Machine-learning estimates, not calculations

P63/mcm Zr5Si3(0001) on P63mc CdS(10-10) / estimated r²SCAN+rVV10 (remark: this method failed a lab check: work of separation) / work of separation: 2.51 J m-2
orthorhombic Pd3B(001) on palmierite-type Sr3V2O8(01-12) / estimated r²SCAN+rVV10 (remark: this method failed a lab check: work of separation) / work of separation: 1.19 J m-2
Pmc21 ScAlN2(010) [wurtzite (10-10)] on I-42d CuAlTe2(110) / estimated r²SCAN+rVV10 / work of separation: 1.25 J m-2
tetragonal Hf2Ge(112) on trigonal MgCl2(0001) / estimated r²SCAN+rVV10 (remark: this method failed a lab check: work of separation) / work of separation: 0.34 J m-2
cubic LaS(100) on orthorhombic PtGe2(110) / estimated r²SCAN+rVV10 / work of separation: 1.63 J m-2
LaInO3(010) covered by CoAl(110) / estimated r²SCAN+rVV10 (remark: this method failed a lab check: a work of adhesion's change between two substrates) / work of separation: 2.37 J m-2
hexagonal LaZn5(10-10) on hexagonal Hf(0001) / estimated r²SCAN+rVV10 / work of separation: 3.11 J m-2
hexagonal Ho(0001) on hexagonal BeO(0001)A / estimated r²SCAN+rVV10 (remark: this method failed a lab check: work of separation) / work of separation: 1.95 J m-2